Si1−xGex (x = 0.90625)/Si0.65625Ge0.25Sn0.09375 interface (substrate: Si0.25Ge0.75(001)) by ML-HSE06 + SOC (remark: this method failed a lab check) → hole barrier from the first layer into the second 0.34 eV